Neural-network predictions for real and hypothetical materials (not calculations)

| Formula | Space group | Functional | Predicted band gap [eV] |
|---|---|---|---|
| NbTa2S7 | Pa-3, cubic | ML-HSE06 | 0.0 |
| AgIrTaO6 | Pm, monoclinic | ML-HSE06 | 0.8 |
| Rb3Bi2NpS6 | C2/m, monoclinic | ML-GW (G₀W₀@HSE06) | 2.2 |
| In5Sb3S3 | Cm, monoclinic | ML-DD-r2SCANH with spin-orbit coupling | 0.9 |
| Y3ScO6 | R-3, rhombohedral | ML-HSE06 | 6.3 |
| Zn2Sn3S5 | R3m, rhombohedral | ML-HSE06 | 1.2 |
| KSH | Pnna | ML-HSE06 | 4.7 |
| strontium hydroxide bromide (Sr(OH)Br) | C2/m, monoclinic | an ML model of an optimally tuned hybrid with spin-orbit coupling | 7.4 |